compound  functional  remark  work of separation W_sep [J m⁻²]
Pm-3m TiRu(110) on P-4m2 InGaAs2(100) [zincblende (110)]  ML-r2SCAN+rVV10  this method failed a lab check  2.6
rhombohedral NiS(11-20) deposited on cubic VRh3(110)  ML-r2SCAN+rVV10  this method failed a lab check  3.5
P63/mmc Ti2AlC(0001) on Pnma Ru2Si(001)  ML-r2SCAN+rVV10  this method failed a lab check  5.0
Pm-3m LiTl(110) on F-43m LiAlGe(110)  ML-r2SCAN+rVV10  this method failed a lab check  1.3
hexagonal WSe2(0001) deposited on TiSi2(010) (Cmcm)  ML-r2SCAN+rVV10  this method failed a lab check  0.9
cubic CoSi2(111) deposited on cubic NbO(110)  ML-r2SCAN+rVV10  this method failed a lab check  2.5
Im-3m Fe(111) on P63/mmc CuScO2(10-10)  ML-r2SCAN+rVV10  this method failed a lab check  1.6
trigonal SrMg2Bi2(0001) deposited on orthorhombic YFeO3(001)  ML-r2SCAN+rVV10  this method failed a lab check  1.2
Pbcn FeAl3Si2(001) on P31c Si3N4(10-10)  ML-r2SCAN+rVV10  this method failed a lab check  3.0
trigonal ThCu2P2(0001) deposited on hexagonal YSi2(10-10)  ML-r2SCAN+rVV10  this method failed a lab check  1.3
orthorhombic LiB3O5(100) deposited on tetragonal Sr3SiO5(110)  ML-r2SCAN+rVV10  this method failed a lab check  1.4
tetragonal MgAs4(101) deposited on cubic Sn(110), coincidence cell 4  ML-r2SCAN+rVV10  this method failed a lab check  0.9
cubic MgTe2(100) deposited on rhombohedral NiS(11-20)  ML-r2SCAN+rVV10  this method failed a lab check  0.7
rhombohedral Sb2Te3(0001) deposited on cubic BP(111)B, coincidence cell 2  ML-r2SCAN+rVV10  this method failed a lab check  0.6
hexagonal YInO3(10-10) deposited on tetragonal CuInSe2(110)  ML-r2SCAN+rVV10  this method failed a lab check  1.0
P-3m1 BaMg2Bi2(0001) on P-3m1 CaZn2As2(0001)  ML-r2SCAN+rVV10  this method failed a lab check  0.9